compound	symmetry	case	theory	remark	result
Zr4CN3	Cmmm	-	ML-r2SCAN	without LO-TO splitting	highest zone-center phonon 614 cm-1
(130) Se5 Ti6 surface	Ibam	-	ML-r2SCAN	-	surface energy 0.7 J/m2
MgAc2O4	P42/mbc	Si on Mg's site	ML-HSE06	further charges may be stable	transition level above valence band (+1/0) 4.2 eV
(100) O4 Sb1 Sc1 surface	P2/c	-	ML-r2SCAN	-	ionization potential 7.3 eV
amorphous Si0.62Ta0.38O1.88N0.21	-	-	ML-r²SCAN+rVV10	a learned potential made the glass	formation energy -2.8 eV/atom
monolayer BiOBr on Fe(110)	-	-	ML-r²SCAN+rVV10 with HSE06 band edges	this method failed a lab check	electron barrier -0.6 eV
In0.6875Al0.3125P/InAs0.8125P0.1875 heterojunction (substrate: GaAs(110))	-	-	ML-HSE06+SOC	this method failed a lab check	hole barrier from the first layer into the second -0.8 eV
Hg1 Ni3 S1 Te5	Imm2	-	ML-r2SCAN	-	formation energy -0.2 eV/atom
ordered In1.5Ga0.5O3	R-3	-	ML-r2SCAN	-	static dielectric constant 11
Si0.53125Ge0.40625Sn0.0625/Si0.875In0.125 heterojunction (substrate: Ge(001))	-	-	ML-HSE06+SOC	this method failed a lab check	hole barrier from the first layer into the second 0.2 eV
Ca1 La1 Sb1 Te1	Pc	point defect Fe_La, at the defect's most favorable μ limit	ML-r²SCAN+rVV10 with HSE06 band edges	further charges may be stable	formation energy with Fermi level in mid gap 2.1 eV
La0.5Bi0.5Sc0.25Lu0.75O3/NaSbO3 heterojunction (substrate: SrZr0.75Sn0.25O3(001))	-	-	an ML model of a dielectric-dependent hybrid+SOC	this method failed a lab check	electron barrier from the first layer into the second -2.6 eV